Estimated by a model fitted to DFT

{"compound": "hexagonal titanium diboride (101̄1) on orthorhombic thorium diselenide (101)", "method": "surrogate r2SCAN+rVV10", "remark": "this method failed a lab check: work of separation", "work of separation per unit area [J/m^2]": 1.3}
{"compound": "hexagonal YCuO₂(101̄0) on tetragonal magnesium silicon arsenide (100)", "method": "surrogate r2SCAN+rVV10", "work of separation per unit area [J/m^2]": 1}
{"compound": "fcc aluminum(111) on cubic strontium selenide (100)", "method": "surrogate r2SCAN+rVV10", "remark": "this method failed a lab check: work of separation", "work of separation per unit area [J/m^2]": 0.6}
{"compound": "Fm-3m Ni(100) on R-3c LaCuO3(01-12)", "method": "surrogate r2SCAN+rVV10", "work of separation per unit area [J/m^2]": 3.8}
{"compound": "cubic lutetium monosulfide (100) on cubic scandium trialuminide (110)", "method": "surrogate r2SCAN+rVV10", "work of separation per unit area [J/m^2]": 1.3}
{"compound": "cubic lead sulfide (110) on cubic cesium chloride (110)", "method": "surrogate r2SCAN+rVV10", "work of separation per unit area [J/m^2]": 0.5}
{"compound": "Fm-3m Mg2Si(110) on Pm-3m SrTiO3(110)", "method": "surrogate r2SCAN+rVV10", "work of separation per unit area [J/m^2]": 1.5}
{"compound": "palladium monosilicide (011) (MnP structure)–rhodium(001) interface", "method": "surrogate r2SCAN+rVV10", "remark": "this method has passed no lab check, and failed one on pairs that react", "interface separation energy [J/m^2]": 4.1}
{"compound": "cubic cadmium sulfide (110) on rhombohedral cuprous ferrite (011̄2)", "method": "surrogate r2SCAN+rVV10", "work of separation per unit area [J/m^2]": 0.6}
{"compound": "cubic cobalt disilicide (110) on orthorhombic rhodium(III) oxide (100)", "method": "surrogate r2SCAN+rVV10", "remark": "this method failed a lab check: work of separation", "work of separation per unit area [J/m^2]": 3.2}
{"compound": "I4/mmm Dy2O2Te(101) on P-3m1 MgI2(0001)", "method": "surrogate r2SCAN+rVV10", "work of separation per unit area [J/m^2]": 0.3}
{"compound": "cubic LaPd₃(111) on cubic TbHg(111)", "method": "surrogate r2SCAN+rVV10", "work of separation per unit area [J/m^2]": 2.4}